# Output of a DFT surrogate for real and hypothetical materials (not simulated directly)

1. CuAu(101) on Nb₂O₅(111) (B-type pentoxide structure): ML-r2SCAN+rVV10 (remark: this method failed a lab check) work of separation 0.73 J/m²
2. CuPd(110) on B-terminated HfB₂(0001) (aluminium diboride structure): ML-r2SCAN+rVV10 (remark: this method failed a lab check) work of separation 4.27 J/m²
3. Rh(001) on C(001) (diamond structure): ML-r2SCAN+rVV10 (remark: this method failed a lab check) work of separation 4.29 J/m²
4. TiAl(101) on TiN(001) (rock salt structure): ML-r2SCAN+rVV10 (remark: this method failed a lab check) work of separation 2.20 J/m²
5. Ir(111) on MgF₂(110) (rutile structure): ML-r2SCAN+rVV10 (remark: this method failed a lab check) work of separation 0.57 J/m²
6. Re(0001) on TiSi₂(010) (C54 structure): ML-r2SCAN+rVV10 (remark: this method failed a lab check) work of separation 4.31 J/m²
7. RuAl(110) on AlF3(11−20) (rhombohedral trifluoride structure): ML-r2SCAN+rVV10 (remark: this method failed a lab check) work of separation 0.35 J/m²
8. Al(001) on MgF2(110) (rutile structure): ML-r2SCAN+rVV10 (remark: this method failed a lab check) work of separation 0.42 J/m²
9. Ni(111) on TaN-terminated Ta₂N(112̄1) (ε-Fe2N structure): ML-r2SCAN+rVV10 (remark: this method failed a lab check) work of separation 4.44 J/m²
10. NiAl(110) on SrSnO3(001) (orthorhombic perovskite structure): ML-r2SCAN+rVV10 (remark: this method failed a lab check) work of separation 2.04 J/m²
11. NiAl(110) on ZrN(110) (rock salt structure): ML-r2SCAN+rVV10 (remark: this method failed a lab check) work of separation 2.90 J/m²
12. Pb(111) on LiCl(110) (rock salt structure): ML-r2SCAN+rVV10 (remark: this method failed a lab check) work of separation 0.27 J/m²